Crystal, Theory, Remark, Modulus of elasticity [GPa]
amorphous Ti41Hf28Ta15W16 oxide, ML-r2SCAN+rVV10, a learned potential made the glass, 98
amorphous Zr60La21B19 oxide, ML-r2SCAN+rVV10, a learned potential made the glass, 110
Si0.73Sn0.27Ox glass, ML-r2SCAN+rVV10, a learned potential made the glass, 68
Ge0.37Ti0.26Hf0.21Si0.16Ox glass, ML-r2SCAN+rVV10, a learned potential made the glass, 79
Sr0.56Nb0.34La0.1O1.56 glass, ML-r2SCAN+rVV10, a learned potential made the glass, 60
silicon aluminum oxynitride glass (Si0.73Al0.27O0.461N0.936), ML-r2SCAN+rVV10, a learned potential made the glass, 202
Te0.46Se0.32As0.13Sn0.09 glass, ML-r2SCAN+rVV10, a learned potential made the glass, 18.2
melt-quenched amorphous Ba0.67Al0.33Ox, ML-r2SCAN+rVV10, a learned potential made the glass, 50.6